# Estimates from a network trained on simulations for materials that may not exist

PbScInBr6 (P312) by ML-r2SCAN+rVV10 -> effective mass of holes 1.28 mₑ